compound	space group	functional	phonon free energy F$_{ph}$(100 K) [meV atom⁻¹]
FeOSe	P2$_1$/c	ML-DFT-r2SCAN	36.8
Be23Si3P14	Cm	ML-DFT-r2SCAN	74.1
Ba$_4$PtZr$_2$O$_{10}$	Cmce	ML-DFT-r2SCAN	50.3
Tl$_2$TcCl$_6$	P2$_1$/c	ML-r2SCAN+rVV10	17.3